Estimated by a model fitted to DFT

According to surrogate HSE06, the B_Ge-N_Si complex in zinc-blende SiGe (F-43m) (an ordered alloy) has a binding energy (positive if they attract) (Fermi level at the valence band's top) of 0.17 eV.

According to estimated HSE06, Cu substituting for Ge in the first coordination shell of C on the O sublattice in α-quartz GeO2 (P3121) has an association energy for C_O(0) + Cu_Ge(-1) → C_O–Cu_Ge(-1) of 3.33 eV.

According to estimated HSE06, the V_O defect with the V_O defect as its nearest neighbour in monoclinic ZrO2 has a binding energy (attraction positive) for v_O(+1) + v_O(+2) → v_O–v_O(+3) of -0.24 eV.

At the ML-predicted HSE06 level, Ta substituting for Ga and Te occupying one P site on neighbouring sites in zinc-blende GaP (F-43m) shows a binding energy for Ta_Ga(+2) + Te_P(+1) → Ta_Ga–Te_P(+3) of -0.86 eV.

At the ML-HSE06 level, the interstitial O atom [+2] in Si3N4 (P63/m) (β-phase) shows a kinetic barrier to long-range diffusion of 1.45 eV.

At the ML-HSE06 level, Nb on Al's site next to a vacancy of Al in α-Al2O3 shows a defect-pair binding energy for Nb_Al(+2) + v_Al(-3) → Nb_Al–v_Al(-1) of 3.12 eV.

According to ML-predicted HSE06, a complex of arsenic at an oxygen site and nitrogen at an oxygen site in ferroelectric orthorhombic HfO2 has a defect-pair binding energy for As_O(+3) + N_O(+1) → As_O–N_O(+4) of 2.82 eV.

According to estimated HSE06, one Sc atom in place of a host Si atom immediately neighbouring the B-on-Si substitution in α-quartz SiO2 has a stabilization energy of the pair in B_Si(0) + Sc_Si(+1) → B_Si–Sc_Si(+1) of 1.56 eV.

According to estimated HSE06, As substituting for N paired with a Si vacancy in sinoite (Si2N2O) has a binding energy when E_F lies at the conduction band's bottom of 1.14 eV.

According to ML-HSE06, a complex of Ba substituting for In and a missing O atom in bixbyite In2O3 has a binding energy (attraction positive) for Ba_In(0) + v_O(+2) → Ba_In–v_O(+2) of 0.9 eV.

At the surrogate HSE06 level, the Al_Si-Cu_Hf pair in HfSiO4 (I41/amd) (remark: shallow levels aren't counted) shows a ε(-2/-3) referenced to the valence band edge of 2.48 eV.

At the estimated HSE06 level, the Ag_Zr-N_O pair in HfZrO4 (Pc) (an ordered alloy) shows a binding energy (positive if they attract) (Ag_Zr(-1) + N_O(+5) → Ag_Zr–N_O(+4)) of 3.11 eV.

At the ML-predicted HSE06 level, the nearest-neighbour configuration of one Y atom in place of a host Ga atom and the As-on-N substitution in wurtzite GaN (P63mc) (remark: shallow levels aren't counted) shows a +1/0 level relative to the VBM of 0.62 eV.

At the ML-r2SCAN level, migration of interstitial Ta in InGaZnO4 (P2/m) (ordered crystalline, charge +2) shows a migration barrier of 1.23 eV.

At the ML-HSE06 level, B on C's site next to interstitial H in diamond (C) shows a reaction energy gain for B_C(-1) + H_i(-1) → B_C–H_i(-2) of -1.33 eV.

According to estimated HSE06, the F_Ge substitutional defect and one B atom in place of a host Ge atom side by side in diamond-cubic Ge has a pair binding energy for a Fermi level at the valence band's top of 0.87 eV.

At the surrogate HSE06 level, Cd substituting for Be and C occupying one Be site on neighbouring sites in wurtzite BeO (P63mc) (remark: shallow levels aren't counted) shows a transition level above valence band (-2/-4) of 8.26 eV.

According to ML-estimated HSE06, the P_Si-V_C complex in 3C-SiC (F-43m) has a binding energy of the +2 complex of 0.28 eV.

According to ML-estimated r2SCAN, interstitial In atoms carrying total charge +1 in litharge-type SnO has a migration barrier of 0.65 eV.

According to ML-DFT-HSE06, a complex of Ge replacing Ga and a vanadium interstitial in monoclinic gallium oxide (remark: shallow levels aren't counted) has an ε(4+/3+) − E_v of 1.67 eV.

At the ML-estimated HSE06 level, Re on the Zn sublattice and the Zn monovacancy side by side in wurtzite ZnO (P63mc) shows a binding energy (positive if they attract) (Fermi level at mid-gap) of 2.98 eV.

According to surrogate r2SCAN, interstitial Sn atoms, q = +4 in Sc2O3 (bixbyite) has a migration barrier of 2.2 eV.

At the ML-estimated r2SCAN level, interstitial Pt diffusion in MgO (Fm-3m) (rock-salt, charge 0) shows a migration barrier of 0.81 eV.

At the surrogate HSE06 level, In on Y's site next to Se on O's site in cubic Y2O3 (Ia-3) shows a binding energy for In_Y(0) + Se_O(+4) → In_Y–Se_O(+4) of 0.95 eV.

According to ML-estimated r2SCAN, migration of interstitial hafnium in ZrSiO4 (I41/amd) (zircon-type, charge +2) has a hopping barrier for long-range diffusion of 0.51 eV.

At the ML-predicted HSE06 level, Cl in place of one S atom next to a W atom occupying a Mo site in molybdenite (MoS2) (P63/mmc) (remark: shallow levels aren't counted) shows a transition level above valence band (+1/0) of 0.82 eV.

At the estimated r2SCAN level, vacancy-mediated Ag_B (V_B partner) in the +1 charge state in BAs (F-43m) (zinc-blende) shows a diffusion barrier of 3.39 eV.

At the ML-r2SCAN level, Hf atom at an interstitial site, q = 0 in AlN (wurtzite) shows a migration barrier of 2.01 eV.

According to ML-r2SCAN, the Zr interstitial in the +4 charge state in zinc-blende ZnTe has a migration barrier of 1.74 eV.

At the surrogate r2SCAN level, vacancy-assisted W on Ru sites (with V_Ru) in Ru (hcp) shows a migration barrier of 2.46 eV.

At the surrogate r2SCAN level, the interstitial F atom carrying total charge +1 in TiO2 (I41/amd) (anatase) shows a migration barrier of 1.62 eV.

According to ML-HSE, a pair made of an interstitial carbon atom and an interstitial vanadium atom in diamond cubic silicon has an E_b for Cᵢ× + vanadiumᵢ• → (Cᵢ-vanadiumᵢ)• (positive = bound) of 2.08 eV.